Surrogate-model predictions for known or invented materials (not first-principles results).

We ran ML-r2SCAN+rVV10 on BaSrGd2Mg4 (C2/m) and found that its shear modulus is 15.8 GPa. We ran ML-DFT (r2SCAN) on the amorphous SiO2/HfO2 interface modified by an oxide layer of 75 at.% Nb and 25 at.% Ce on a cation basis (remark: a learned potential made the glass; this method failed a lab check; the HfO2 is largely crystalline) and found that its threshold shift is -0.384 V. When Cs3Mg2O6Pa (P-3m1) is calculated with ML-hybrid DFT (HSE06), the estimated band gap is 4.07 eV. We ran ML-DFT (r2SCAN) on a Ca2MgSn3(010) slab (Cmcm) and found that its work function is 3.08 eV.